(0001)-oriented V4SrRaN8 surface (#162) / ML-DFT-r2SCAN / ionization potential 3.58 eV
C<sub>16</sub>H<sub>16</sub>BrNO (Pc) / ML-r2SCAN+rVV10 / mean electron effective mass 5.8 electron masses
ZrTi<sub>2</sub>In<sub>5</sub> (I4/mmm) / ML-DFT-PBEsol / predicted band gap 0.00 eV
Cu<sub>6</sub>P<sub>2</sub>Se<sub>5</sub>S<sub>3</sub> (Pm) / ML-DFT-r2SCAN / electronic permittivity by r2SCAN 10.5
Cu<sub>3</sub>ZrTeSe<sub>3</sub> (R3m) / ML-GW (G0W0 from r2SCAN) / predicted band gap 0.33 eV
a-La<sub>2</sub>O<sub>3</sub>–HfO<sub>2</sub>–SiO<sub>2</sub> (53.8 mol% La<sub>2</sub>O<sub>3</sub>, 29.2 mol% HfO<sub>2</sub>, 16.9 mol% SiO<sub>2</sub>) / ML-DFT-r2SCAN (remark: a learned potential made the glass) / static dielectric constant 22.5
HfTiCo2Sb2 (Pm), Sb on Ti's site / ML-r2SCAN with HSE06 band edges (remark: further charges may be stable) / transition level above valence band (0/-1) 1.39 eV
P6/mmm YB2(10-10) on Pca21 HfO2(210) / ML-r2SCAN+rVV10 with HSE06 band edges (remark: this method failed a lab check) / electron barrier 1.71 eV
YZnAg (P63mc), neutral Zn vacancy, Zn-rich / ML-DFT-r2SCAN / formation energy 1.36 eV
AlW<sub>3</sub>O<sub>8</sub> (P-1) / ML-r2SCAN+U / mean electron effective mass 2.61 electron masses
ahlfeldite (NiSeO<sub>3</sub>·2H<sub>2</sub>O) / ML-r2SCAN+U / mean electron effective mass 12.0 electron masses
RbSr<sub>2</sub>OsO<sub>6</sub> (P2<sub>1</sub>/c), (010) facet / ML-DFT-r2SCAN / work function 3.72 eV